| Formula | Space group | System | Method | Remark | Result |
|---|---|---|---|---|---|
| orthorhombic NbRu2 | No. 71 | - | ML-DFT (r2SCAN) | - | formation energy from the elements -0.13 eV/atom |
| rhombohedral RaMn(PO3)2 | No. 167 | - | ML-HSE06, on the structure from r2SCAN+U | - | ε_inf 2.82 |
| Mn2Ga4FeNi5Sn | C2 | - | ML-DFT (r2SCAN) | - | formation energy from the elements -0.24 eV/atom |
| InAlAs (68.75% In)/InGaAs (12.5% In) heterojunction, coherently strained to (001)-oriented InP | - | - | ML-HSE06 + spin-orbit coupling | this method failed a lab check | barrier height for holes going from In0.6875Al0.3125As to In0.125Ga0.875As -0.25 eV |
| PdCuAs6 | Fm-3m | - | ML-DFT (r2SCAN) | - | formation energy from the elements 0.01 eV/atom |
| Ca2MgGe2O7 | P-421m | (111) surface | ML-DFT (r2SCAN) | - | surface energy 1.01 J/m² |
| tetragonal Ca2Ag5Zn2 | No. 123 | (112)-oriented surface | ML-DFT (r2SCAN) | - | surface energy 0.82 J/m² |
| amorphous As27Ge14Sb3Si56 | - | - | ML-DFT (r2SCAN) | a learned potential made the glass | ε_s 15.7 |
| crystalline Zr on amorphous ZrO2 | - | - | ML-DFT (r2SCAN) | a learned potential made the glass; this method failed a lab check | EWF 3.57 eV |
| cubic Mg6HfO8 | No. 225 | - | ML-DFT (r2SCAN) | - | estimated E_g 5.40 eV |
| a-Al0.54Na0.21Si0.15B0.1O1.365 | - | - | ML-r2SCAN+rVV10 | a learned potential made the glass | E-modulus 81 GPa |
| AlSb(001) covered by V2Ga5 | - | - | ML-r2SCAN with HSE06 band edges | this method failed a lab check | Schottky barrier to the conduction band 1.02 eV |
| (NH3)2·H2O | P21/c | (100) surface | an ML model of the study of adsorption in HSE06 (starting from r2SCAN's structures) | - | H adsorption energy (HSE06) 1.12 eV |
| rhombohedral MgIn2N2 | No. 166 | (10-14)-oriented surface | ML-DFT (r2SCAN) | - | ionization potential 4.11 eV |
| monoclinic Ca3Al2P4 | No. 15 | - | ML-DFT (r2SCAN) | - | effective hole mass 0.44 m0 |
| cubic Tl2WO3(TeO3) | No. 198 | (211)-oriented surface, from the bulk band edges | ML-DFT (r2SCAN) | - | ionization potential 6.53 eV |